Task: estimate the ML-r²SCAN + SOC result for tetragonal Ba₄CuGe₅O₁₅ in P4/mmm, no. 123.
Answer: valence spin splitting 0.00 meV

Task: estimate the ML-r²SCAN + SOC result for rhombohedral Rb₂K₂AuBi₂ in R3̄m, no. 166.
Answer: valence spin splitting 0.00 meV

Q: What does ML-r²SCAN + SOC give for triclinic ordered Ba₀.₅Ca₀.₅Sn₄P₆O₂₄ in P1̄, no. 2?
A: The valence spin splitting is 0.00 meV.

Task: estimate the ML-r²SCAN + SOC result for triclinic C₁₄H₃₂N₂O₈As₂ in P1̄, no. 2.
Answer: valence spin splitting 0.00 meV

Task: estimate the ML-r²SCAN + SOC result for orthorhombic RbNbO₃ (rubidium niobate) in Amm2, no. 38.
Answer: valence spin splitting 0.11 meV

Task: estimate the ML-r²SCAN + SOC result for CsSrNb4AlO13 in P-1.
Answer: valence spin splitting 0.00 meV

Task: estimate the ML-r²SCAN + SOC result for monoclinic C₁₃H₁₉NO₃ in P2₁, no. 4.
Answer: valence spin splitting 0.01 meV

Q: What does ML-r²SCAN + SOC give for monoclinic RbTa(VO₄)₂ in C2/m, no. 12?
A: The valence spin splitting is 0.00 meV.

Task: estimate the ML-r²SCAN + SOC result for rhombohedral Ra₂PI in R3̄m, no. 166.
Answer: valence spin splitting 0.00 meV

Q: What does ML-r²SCAN + SOC give for tetragonal Tl₄USe₅ in I4/m, no. 87?
A: The valence spin splitting is 0.00 meV.

Q: What does ML-r²SCAN + SOC give for trigonal NaGaSiO₄ in P31c, no. 159?
A: The valence spin splitting is 0.01 meV.

Task: estimate the ML-r²SCAN + SOC result for monoclinic As₄PdPbF₁₆ in C2/m, no. 12.
Answer: valence spin splitting 0.00 meV

Q: What does ML-r²SCAN + SOC give for triclinic RaCaZr₈(PO₄)₁₂ in P1̄, no. 2?
A: The valence spin splitting is 0.00 meV.

Q: What does ML-r²SCAN + SOC give for rhombohedral KCePo₂ in R3̄m, no. 166?
A: The valence spin splitting is 0.00 meV.

Q: What does ML-r²SCAN + SOC give for rhombohedral NaTl₂BiCl₆ in R3, no. 146?
A: The valence spin splitting is 4.03 meV.

Task: estimate the ML-r²SCAN + SOC result for RbAgLa2Se4 in Cmcm.
Answer: valence spin splitting 0.00 meV

Q: What does ML-r²SCAN + SOC give for Rb2ScAsO4 in P-3m1?
A: The valence spin splitting is 0.00 meV.

Task: estimate the ML-r²SCAN + SOC result for trigonal K₂Zr(AsO₄)₂ in P3̄, no. 147.
Answer: valence spin splitting 0.00 meV

Task: estimate the ML-r²SCAN + SOC result for Rb2CdZn2S4 in C2/m.
Answer: valence spin splitting 0.00 meV

Q: What does ML-r²SCAN + SOC give for orthorhombic CaBi₆PtI₁₂ in F222, no. 22?
A: The valence spin splitting is 14.14 meV.

Q: What does ML-r²SCAN + SOC give for K2SnI4 in Cmmm?
A: The valence spin splitting is 0.00 meV.

Q: What does ML-r²SCAN + SOC give for tetragonal Sr₈Hf₉Si₃O₃₂ in P4̄2m, no. 111?
A: The valence spin splitting is 0.01 meV.

Task: estimate the ML-r²SCAN + SOC result for SrBr2 in P42/mnm.
Answer: valence spin splitting 0.00 meV

Q: What does ML-r²SCAN + SOC give for K2HfSi2O7 in R3c?
A: The valence spin splitting is 0.05 meV.

Task: estimate the ML-r²SCAN + SOC result for monoclinic Tl₂HfO₃ in P2₁/m, no. 11.
Answer: valence spin splitting 0.00 meV

Task: estimate the ML-r²SCAN + SOC result for orthorhombic Li₂Be₂Si₃O₉ in Pnma, no. 62.
Answer: valence spin splitting 0.00 meV

Q: What does ML-r²SCAN + SOC give for monoclinic ordered Li₀.₅K₁.₅AgBi in Pm, no. 6?
A: The valence spin splitting is 18.22 meV.

Task: estimate the ML-r²SCAN + SOC result for MgTiO3 in R3c.
Answer: valence spin splitting 3.06 meV

Q: What does ML-r²SCAN + SOC give for Ga20H20S4Sn in I-4?
A: The valence spin splitting is 1.01 meV.

Q: What does ML-r²SCAN + SOC give for Tl2HfBrF5 in I4mm?
A: The valence spin splitting is 0.46 meV.

Task: estimate the ML-r²SCAN + SOC result for monoclinic Ba₂SnF₈ in C2/m, no. 12.
Answer: valence spin splitting 0.00 meV

Task: estimate the ML-r²SCAN + SOC result for monoclinic YAgSe₂ in P2₁/c, no. 14.
Answer: valence spin splitting 0.00 meV